Predictions of a model fitted to DFT for materials that may not exist (not simulated directly).

[ML-r²SCAN+rVV10 with HSE06 band edges] ferroelectric orthorhombic HfO2(100) covered by CuCl(110), coincidence cell 2: valence band offset (CuCl relative to HfO2) = 3.13 eV
[ML-r²SCAN+rVV10 with HSE06 band edges] AlP(100) covered by SnTe(100): valence band offset (SnTe relative to AlP) = 1.51 eV
[ML-r²SCAN+rVV10 with HSE06 band edges] As2S3(010) covered by Se(10-10): valence band offset (Se relative to As2S3) = 0.86 eV
[ML-r²SCAN+rVV10 with HSE06 band edges] P42/mnm TiO2(100) on R-3m AgInO2(01-12): valence band offset (TiO2 relative to AgInO2) = -1.03 eV
[ML-r²SCAN+rVV10 with HSE06 band edges] Lu2O3(110) covered by LiI(110): valence band offset (LiI relative to Lu2O3) = 1.30 eV
[ML-r²SCAN+rVV10 with HSE06 band edges] BaTe2(112) covered by NaBiO3(0001): valence band offset (NaBiO3 relative to BaTe2) = -3.33 eV
[ML-r²SCAN+rVV10 with HSE06 band edges] P-31m BaSb2O6(10-11) on P42/m La2Pd2O5(100): valence band offset (BaSb2O6 relative to La2Pd2O5) = -2.14 eV
[ML-r²SCAN+rVV10 with HSE06 band edges] TaON(100) covered by RuAs2(010): valence band offset (RuAs2 relative to TaON) = 1.68 eV
[ML-r²SCAN+rVV10 with HSE06 band edges] PtAs2(100) covered by BaTe(100): valence band offset (BaTe relative to PtAs2) = -0.59 eV
[ML-r²SCAN+rVV10 with HSE06 band edges] CaHBr(001) covered by SiC2N4(111): valence band offset (SiC2N4 relative to CaHBr) = 0.51 eV
[ML-r²SCAN+rVV10 with HSE06 band edges] Ca4Al6O13(100) covered by SiO2(100) (P41212): valence band offset (SiO2 relative to Ca4Al6O13) = -1.25 eV
[ML-r²SCAN+rVV10 with HSE06 band edges] ZrS2(0001) covered by hexagonal GaN(11-20): valence band offset (GaN relative to ZrS2) = 0.47 eV
[ML-r²SCAN+rVV10 with HSE06 band edges] rhombohedral LaAlO3(10-14) covered by Ge(111): valence band offset (Ge relative to LaAlO3) = 4.08 eV
[ML-r²SCAN+rVV10 with HSE06 band edges] trigonal Si3N4(10-10) covered by SrSnO3(001): valence band offset (SrSnO3 relative to Si3N4) = -2.09 eV
[ML-r²SCAN+rVV10 with HSE06 band edges] Fm-3m MgO(100) on P-31m SrSb2O6(11-20): valence band offset (MgO relative to SrSb2O6) = 0.97 eV
[ML-r²SCAN+rVV10 with HSE06 band edges] R-3 ZnSnF6(11-20) on Fm-3m LaN(100): valence band offset (ZnSnF6 relative to LaN) = -5.67 eV